Approximate values from a learned model for real and hypothetical materials (not calculations):

At the ML-r²SCAN with HSE06's shift level, amorphous Ti71Ni29 oxide (remark: a learned potential made the glass; this method failed a lab check) shows an estimated Tauc gap of 3.92 eV. At the ML-r²SCAN with HSE06's shift level, amorphous Ti0.79Ta0.18Pb0.03Ox (remark: a learned potential made the glass; this method failed a lab check) shows an estimated Tauc gap of 4.02 eV. At the ML-r²SCAN with HSE06's shift level, amorphous Te57Fe43 oxide (remark: a learned potential made the glass; this method failed a lab check) shows an estimated Tauc gap of 3.55 eV. At the ML-r²SCAN with HSE06's shift level, amorphous ZrSiHfOx (Zr:Si:Hf = 57:27:16) (remark: a learned potential made the glass; this method failed a lab check) shows an estimated Tauc gap of 5.35 eV. According to ML-r²SCAN with HSE06's shift, amorphous Ta0.56Zr0.36Si0.08Ox (remark: a learned potential made the glass; this method failed a lab check) has an estimated Tauc gap of 4.82 eV. At the ML-r²SCAN with HSE06's shift level, amorphous Zr42K33Lu19Ti6 oxide (remark: a learned potential made the glass; this method failed a lab check) shows an estimated Tauc gap of 4.80 eV. At the ML-r²SCAN with HSE06's shift level, amorphous Co65Bi35 oxide (remark: a learned potential made the glass; this method failed a lab check) shows an estimated Tauc gap of 3.41 eV. At the ML-r²SCAN with HSE06's shift level, amorphous Sr78Y22 oxide (remark: a learned potential made the glass; this method failed a lab check) shows an estimated Tauc gap of 3.99 eV.